Estimated by a model fitted to DFT

crystal & space group & case & functional & binding energy of the complex (isolated defects minus complex) for (v_O–Cu_i)′′′′ formed from v_O′′ + Cu_i′′ [eV] \\
\hline
HfO2 & Pca21 & vacancy of O next to interstitial Cu & ML-HSE & 1.36 \\